Output of a DFT surrogate for known or invented materials

| Formula | Method | Remark | Work of interfacial separation [J m-2] |
|---|---|---|---|
| P21/c Bi2O3(010) on P-6m2 WC(10-11), fit 3 | ML-r2SCAN+rVV10 | this method failed a lab check | 2.41 |